Properties predicted by machine learning for real and hypothetical materials:

crystal  space group  theory  E<sub>onset</sub> (direct absorption, α = 10/μm) [eV]
RbSrAsO<sub>4</sub>  I4mm  ML-r2SCAN shifted to the HSE06 gap  6.31